Estimates for ideal, clean interfaces

According to ML-estimated r2SCAN+rVV10, Fm-3m CoSi2(111) with a Fm-3m Ir(111) overlayer has a work per unit area to separate the interface into two free surfaces of 4.54 J/m^2.
At the ML-estimated r2SCAN+rVV10 level, P6/mmm LaCu2(0001) with a Pm-3m LuMg(110) overlayer shows a work per unit area to separate the interface into two free surfaces of 2.8 J/m^2.
At the ML-estimated r2SCAN+rVV10 level, Fm-3m Pb(100) on P63/mmc Ru(10-10) shows a work per unit area to separate the interface into two free surfaces of 2.74 J/m^2.
At the ML-estimated r2SCAN+rVV10 level, C2/m Ni3Sn4(100) with a Pmmn RuB2(110) overlayer shows a work per unit area to separate the interface into two free surfaces of 3.57 J/m^2.
According to ML-estimated r2SCAN+rVV10, P21/c Ca3WO6(001) with a Fd-3m Ge(100) overlayer has a work per unit area to separate the interface into two free surfaces of 1.6 J/m^2.
At the ML-estimated r2SCAN+rVV10 level, Pnma GdAlO3(100) on Pnma CaTiO3(100) shows a work per unit area to separate the interface into two free surfaces of 3.22 J/m^2.
According to ML-estimated r2SCAN+rVV10, Cmcm Hf3AlN(001) on Pm-3m ZrRh3(110) has a work per unit area to separate the interface into two free surfaces of 4.8 J/m^2.
According to ML-estimated r2SCAN+rVV10, I41/amd BaCu2O2(001) with a P63/mmc TaS2(0001) overlayer (remark: this method failed a lab check: work of separation) has a work per unit area to separate the interface into two free surfaces of 1.09 J/m^2.
At the ML-estimated r2SCAN+rVV10 level, Fd-3m MgAl2O4(100) with a P-4m2 InGaAs2(001) [zincblende (100)] overlayer shows a work per unit area to separate the interface into two free surfaces of 1.32 J/m^2.
At the ML-estimated r2SCAN+rVV10 level, Pm-3n W(111) on Pm-3m VTc(111) shows a work per unit area to separate the interface into two free surfaces of 6.93 J/m^2.
According to ML-estimated r2SCAN+rVV10, P21/c SrBiO3(010) with a R-3m CuAlO2(01-12) overlayer has a work per unit area to separate the interface into two free surfaces of 1.6 J/m^2.
At the ML-estimated r2SCAN+rVV10 level, F-43m SiGe(110) with a Pnma Na2S5(110) overlayer shows a work per unit area to separate the interface into two free surfaces of 1.09 J/m^2.